Predictions of a model fitted to DFT for known or invented materials

At the ML-r2SCAN level, Ag2In3Sn4 [C2/m] shows an imaginary dielectric function ε2 (interband only) at 0.75 eV of 104. At the ML-r2SCAN level, ScZnGa2 [Pnma] shows an imaginary dielectric function ε2 (interband only) at 0.75 eV of 35.5. At the ML-r2SCAN level, VPd6Sn [No. 123] shows an imaginary dielectric function ε2 (interband only) at 0.75 eV of 52. According to ML-r2SCAN, Mg3B [P6322] has an imaginary dielectric function ε2 (interband only) at 0.75 eV of 76. According to ML-r2SCAN, Sc5NbZn4 [No. 123] has an imaginary dielectric function ε2 (interband only) at 0.75 eV of 28.1. At the ML-r2SCAN level, MgSi8Ga2 [No. 65] shows an imaginary dielectric function ε2 (interband only) at 0.75 eV of 4.20. According to ML-r2SCAN, CaIr4P12 [No. 204] has an imaginary dielectric function ε2 (interband only) at 0.75 eV of 11.4. According to ML-r2SCAN, Tb6Yb2Ni9B22 [No. 1] has an imaginary dielectric function ε2 (interband only) at 0.75 eV of 41.5. At the ML-r2SCAN level, TiNiBi [No. 62] shows an imaginary dielectric function ε2 (interband only) at 0.75 eV of 29.0. At the ML-r2SCAN+rVV10 level, Ba2Ag3ZnSb4 [No. 115] shows an imaginary dielectric function ε2 (interband only) at 0.75 eV of 9.4. According to ML-r2SCAN, Cu4YSe4 [No. 121] has an imaginary dielectric function ε2 (interband only) at 0.75 eV of 5.07. According to ML-r2SCAN, Al3TiIr2 [No. 227] has an imaginary dielectric function ε2 (interband only) at 0.75 eV of 26.1.